crystal  space group  method  direct optical absorption onset E_onset at 1 μm⁻¹ [eV]
Fr2KScAs2  Pn-3m  ML-r2SCAN+rVV10 shifted to the HSE06 gap  2.0